Estimates for ideal, clean interfaces

Ni (110)/V (111) interface by ML-r2SCAN+rVV10 -> work of separation W_sep 5.4 J/m²
RuSi (100)/ThO2 (111) interface by ML-r2SCAN+rVV10 -> work of separation W_sep 1.4 J/m²
C40-structured NbSi2 (0001)/Rh (001) interface by ML-r2SCAN+rVV10 (remark: this method has passed no lab check, and failed one on pairs that react) -> work of separation W_sep 5.3 J/m²
SnS (100)/Bi2O2Se (103) interface by ML-r2SCAN+rVV10 -> work of separation W_sep 0.5 J/m²